# Approximate values from a learned model for real and hypothetical materials

| Formula | Symmetry | Theory | Valence-band separation E_v1 − E_v2 within the VBM spin channel [eV] |
|---|---|---|---|
| CoYbRbO3 | P2_1, no. 4 | ML-r2SCAN+U | 0.016 |
| NiP2Se2O10 | P-1, no. 2 | ML-r2SCAN+U | 0.079 |
| BaCuCo2F8 | P-1 | ML-r2SCAN+U | 0.066 |
| Au2CuF8 | P2_1/c, no. 14 | ML-r2SCAN+U | 0.002 |
| CuMgS2O8 | C2/m, no. 12 | ML-DFT (r2SCAN) | 0.330 |
| UCdTl2Se4 | P2/m, no. 10 | ML-r2SCAN+rVV10 | 0.284 |
| VHf10O11F13 | P1, no. 1 | ML-r2SCAN+U | 0.136 |
| V2O3F3 | P1 | ML-r2SCAN+U | 0.457 |
| VBa2SbO6 | P6_3/mmc, no. 194 | ML-r2SCAN+U | 0.005 |
| CrSmTeO6 | P-31c, no. 163 | ML-r2SCAN+U | 0.003 |
| MnTlF6 | P-1, no. 2 | ML-r2SCAN+U | 1.144 |
| Ag2CuNiF6 | P21/c | ML-r2SCAN+U | 0.004 |
| Mo2MgV3O6 | P-1, no. 2 | ML-DFT (r2SCAN) | 0.036 |
| NiSm2BaSe5 | I4/mcm, no. 140 | ML-DFT (r2SCAN) | 0.091 |
| KLiOsCl6 | P-31c | ML-r2SCAN+rVV10 | 0.012 |
| WFeNa2O6 | R3, no. 146 | ML-r2SCAN+U | 0.421 |
| SnV2Ra2Ge3O14 | P2_1/c, no. 14 | ML-r2SCAN+U | 0.002 |
| NpUNaO6 | Imma, no. 74 | ML-DFT (r2SCAN) | 0.049 |
| NpPb2LiS5 | Cmc2_1, no. 36 | ML-r2SCAN+rVV10 | 0.087 |
| V2TlCsCl6 | Cc, no. 9 | ML-r2SCAN+U+rVV10 | 0.004 |
| PuRb3Cl6 | P2_1/c, no. 14 | ML-r2SCAN+U | 0.000 |
| TaH4V(HPO3)2 | Cmc21 | ML-r2SCAN+U+rVV10 | 0.008 |
| KMnC2O6 | P-1, no. 2 | ML-r2SCAN+U | 0.570 |
| CrZn2AsO6 | P1, no. 1 | ML-r2SCAN+U | 0.182 |
| ReTl2H6 | P1, no. 1 | ML-DFT (r2SCAN) | 0.222 |
| Co8Rb21Cs3Cl40 | P2_1, no. 4 | ML-r2SCAN+U+rVV10 | 0.001 |
| LiNiSi2O6 | P21/c | ML-r2SCAN+U | 0.003 |
| MnPO4F | P-1, no. 2 | ML-r2SCAN+U | 0.060 |
| USr2Tl3S6 | C2/m, no. 12 | ML-r2SCAN+rVV10 | 0.188 |
| Sr4Ta2MoSe4S6 | Cm | ML-r2SCAN+rVV10 | 0.335 |
| CsMo(AsO4)2 | P-1 | ML-r2SCAN+U | 1.004 |
| CuBi2RaBa2F14 | C2/c, no. 15 | ML-DFT (r2SCAN) | 0.002 |